Estimated by a model fitted to DFT

ML-predicted r2SCAN+rVV10 gives the bcc tungsten (110)/trigonal strontium metaantimonate (11-20) interface (remark: this method failed a lab check: work of separation) a work of separation of 3.39 J/m².
ML-predicted r2SCAN+rVV10 gives the scandium (0001)–fluorite-structured nickel disilicide (111) interface (remark: this method has passed no lab check, and failed one on pairs that react) a work of separation of 3.45 J/m².
ML-predicted r2SCAN+rVV10 predicts that the tetragonal Ta<sub>3</sub>B<sub>2</sub> (111)/titanium disilicide (001) [Cmcm] interface has a work of separation of 4.31 J/m².
ML-predicted r2SCAN+rVV10 gives the cubic titanium carbide (100)/δ-Ni<sub>2</sub>Si (001) interface a work of separation of 2.93 J/m².
ML-predicted r2SCAN+rVV10 predicts that the tetragonal barium calcium tungstate (110)/hexagonal sodium phosphide (0001) interface has a work of separation of 1.02 J/m².
ML-predicted r2SCAN+rVV10 predicts that the cubic hafnium nitride (100)/cubic YbHg (100) interface has a work of separation of 1.8 J/m².
ML-predicted r2SCAN+rVV10 predicts that the tetragonal dititanium nitride (110)/orthorhombic Pd<sub>2</sub>B (110) interface has a work of separation of 4.41 J/m².
ML-predicted r2SCAN+rVV10 predicts that the monoclinic CuAl (001)/hexagonal molybdenum mononitride (10-10) interface has a work of separation of 2.95 J/m².
ML-predicted r2SCAN+rVV10 predicts that the orthorhombic CaTi<sub>2</sub>O<sub>4</sub> (021)/hexagonal rhenium (10-10) interface has a work of separation of 3.48 J/m².
ML-predicted r2SCAN+rVV10 predicts that the orthorhombic copper monotelluride (001)/tetragonal TiAlN<sub>2</sub> (001) [rock salt (100)] interface has a work of separation of 1.17 J/m².
ML-predicted r2SCAN+rVV10 gives the cubic SrPd<sub>2</sub> (110)/cubic yttrium oxide (110) interface (remark: this method failed a lab check: work of separation) a work of separation of 1.39 J/m².
ML-predicted r2SCAN+rVV10 predicts that the fcc actinium (100)/cubic lutetium monosulfide (100) interface has a work of separation of 1.1 J/m².